{"compound": "Mg3Ag12Al", "space_group": "P4/mmm", "method": "ML-DFT-r2SCAN", "ω_max [1/cm]": 241}